ML estimates for possibly hypothetical materials (not calculations)

crystal	space group	theory	hole effective mass mh* in the (001) plane [mₑ]
Zr2TiO6	I4_1/amd, No. 141	ML-r²SCAN	2.2
BeTlCdCl5	P-42c, No. 112	ML-r²SCAN+rVV10	2.0
PtN2Te2	P6_322, No. 182	ML-r²SCAN+rVV10	1.0
CuMnF6	P-31c, No. 163	ML-r²SCAN+U	5
MnHfBr6	P-31c, No. 163	ML-r²SCAN+U+rVV10	7
As2O2Se2S	R-3m, No. 166	ML-r²SCAN+rVV10	0.8
Cs8Ta2Sn4Au9	R3m, No. 160	ML-r²SCAN	2.6
Zn2NBr	I-42d	ML-r²SCAN	1.7
KTmO2	R-3m, No. 166	ML-r²SCAN	1.5
HoSbO4	I4_1/amd, No. 141	ML-r²SCAN	4
NH4InBr4	I4_1/a, No. 88	ML-r²SCAN+rVV10	7
Zn3SiAs2S2	P-4m2	ML-r²SCAN+rVV10	0.4